{"compound": "Fe4Co5Ir2W", "space_group": "Cmmm", "method": "ML-r2SCAN", "predicted energy band gap [eV]": 0.00}
{"compound": "PaIn4Si2", "space_group": "Cmmm", "system": "(131)-oriented surface", "method": "ML-r2SCAN", "WF [eV]": 3.99}
{"compound": "glassy Hf0.72Sr0.28O1.008N0.474", "method": "ML-r2SCAN with HSE06's shift", "remark": "a learned potential made the glass; this method failed a lab check", "predicted band gap energy by the Tauc method [eV]": 3.61}
{"compound": "amorphous Zn74Te26 oxide", "method": "ML-r2SCAN+rVV10", "remark": "a learned potential made the glass", "density [g/cm3]": 5.60}